Approximate values from a learned model for known or invented materials (not calculations)

We ran ML-r2SCAN+rVV10 on CaLa2Ta4Tc8SnGe3 (P1) and found that its modulus of rigidity is 65 GPa.
We ran ML-r2SCAN+rVV10 with HSE06 band edges on Sb2Te3 monolayer in contact with As(01-12) (remark: this method failed a lab check) and found that its n-type Schottky barrier height is -0.04 eV.
When tetragonal Y6In15Si5W4 (I4/mmm, no. 139) is calculated with ML-DFT (r2SCAN), the modulus of rigidity is 54 GPa.
We ran ML-r2SCAN+rVV10 on cubic RhCdSb (F-43m, no. 216) and found that its E_f is -0.31 eV per atom.
When orthorhombic Th4NiGe8 (Pmm2, no. 25) is calculated with ML-DFT (r2SCAN), the modulus of rigidity is 56 GPa.
When the interface between a-Ge0.7Ti0.3O2 and WSe2 monolayer is calculated with ML-r2SCAN with hybrid band edges (remark: a learned potential made the glass; this method failed a lab check), the conduction band step from WSe2 to Ge0.7Ti0.3O2 is 0.27 eV.
When monoclinic CsGdGe28Te6Se24 (Pm, no. 6) is calculated with ML-hybrid DFT (HSE06), the estimated bandgap energy is 1.12 eV.
We ran ML-r2SCAN+rVV10 on PdSe2 monolayer in contact with NbS2 and found that its unrelaxed work of adhesion is 0.33 J/m2.
We ran ML-r2SCAN+rVV10 with HSE06 band edges on monoclinic NdCuS2(001) with a cubic NbC(100) overlayer (remark: this method failed a lab check; 4f levels left out) and found that its n-type Schottky barrier height is 0.65 eV.
We ran ML-r2SCAN+rVV10 with HSE06 band edges on monolayer MoS2 on NiAl(110) (remark: this method failed a lab check) and found that its n-type Schottky barrier height is 0.61 eV.
We ran ML-DFT (r2SCAN) on V_Mo (q = 0) in orthorhombic Mn2Si5Mo (Ibam, no. 72) (in the molybdenum-rich limit) and found that its formation energy E_f is 2.75 eV.
When Ca2AgNi2V3O12 (I41/acd) is calculated with ML-r2SCAN+U (remark: without LO-TO splitting), the ω_max(Γ) is 896 cm-1.
We ran ML-DFT (r2SCAN) on orthorhombic La2Cu9Ti8Sn4O36 (Immm, no. 71) and found that its modulus of rigidity is 103 GPa.
When the (001) surface of Pt5GeP (P4/mmm) is calculated with ML-DFT (r2SCAN), the vacuum work function is 5.49 eV.
When the (111) surface of cubic Cs2TeBr6 (Fm-3m, no. 225) (from the bulk band edges) is calculated with ML-hybrid DFT (HSE06), the E_vac − E_VBM is 6.36 eV.
When Ge on Se's site in Ag2ZnGeSe4 (I-4) is calculated with ML-r2SCAN with HSE06 band edges (remark: further charges may be stable), the trap level Et − Ev (0/−) is 1.03 eV.
When MoAlYPd glass (atomic ratio Mo:Al:Y:Pd = 63:15:11:11) is calculated with ML-DFT (r2SCAN) (remark: a learned potential made the glass), the density is 8.26 g cm⁻³.
When the (11-20) surface of rhombohedral Ga2SbAs (R3m, no. 160) is calculated with ML-r2SCAN+rVV10, the vacuum work function is 4.57 eV.
We ran ML-DFT (r2SCAN) on V_O (q = 0) in orthorhombic Ti3Sn2O10 (Cmm2, no. 35) (in the oxygen-rich limit) and found that its formation energy E_f is 3.99 eV.
When Al0.375Ga0.625P0.5Sb0.5/Al0.5625Ga0.4375As0.8125Sb0.1875 on AlP0.6875Sb0.3125(001) is calculated with ML-HSE06 + SOC (remark: this method failed a lab check), the conduction band step from Al0.375Ga0.625P0.5Sb0.5 to Al0.5625Ga0.4375As0.8125Sb0.1875 is 0.05 eV.
When tetragonal HgIn2Ga2 (P4/mbm, no. 127) is calculated with ML-DFT (r2SCAN), the ωp is 7.68 eV.
We ran ML-DFT (r2SCAN) on hexagonal La2AlB8Pd2Rh12 (P6/mmm, no. 191) and found that its modulus of rigidity is 98 GPa.
We ran ML-r2SCAN+U on triclinic Sm3SnBiO8 (P-1, no. 2) and found that its modulus of rigidity is 59 GPa.
We ran ML-hybrid DFT (HSE06) on cubic Ag3CrO4F (P-43m, no. 215) and found that its estimated bandgap energy is 2.40 eV.
We ran ML-HSE06 with spin-orbit coupling where it matters, over all directions on trigonal TiSn2O6 (P-31m, no. 162) and found that its electron band mass is 0.98 m_0.
We ran ML-r2SCAN+rVV10 with HSE06 band edges on Si_Al in tetragonal CdAl2Te4 (I-4, no. 82) (in the growth regime where the defect forms most readily) (remark: further charges may be stable) and found that its formation energy with the Fermi level at midgap is 0.70 eV.
When orthorhombic ScAu6Ga5 (Immm, no. 71) is calculated with ML-DFT (r2SCAN), the ωp is 5.41 eV.
When WSi2N4 monolayer in contact with NbS2 is calculated with ML-r2SCAN+rVV10 with HSE06 band edges (remark: this method failed a lab check), the n-type Schottky barrier height is 2.39 eV.
When triclinic FrAg2Te3Au6Br21 (P-1, no. 2) is calculated with ML-r2SCAN+rVV10, the electron band mass is 1.75 m_0.
We ran an ML model of a dielectric-dependent hybrid + SOC on a KxAg1−xTaO3 (x = 0.5)/KNbO3 heterostructure (substrate: KNbO3(001)) (remark: this method failed a lab check) and found that its conduction band step from K0.5Ag0.5TaO3 to KNbO3 is -0.74 eV.
When AlGa2WO6 (C2/c) is calculated with ML-r2SCAN+U (remark: without LO-TO splitting), the ω_max(Γ) is 791 cm-1.
When triclinic KNaB12H12 (P1, no. 1) is calculated with ML-DFT (r2SCAN), the electron band mass is 0.72 m_0.